Properties predicted by machine learning for real and hypothetical materials

PdCu4Ge (P4/nmm), (001) surface; ML-DFT-r2SCAN; vacuum work function 4.71 eV
monoclinic CoPt<sub>2</sub>Te<sub>4</sub>(11-1) surface (C2/m); ML-DFT-r2SCAN; vacuum work function 4.82 eV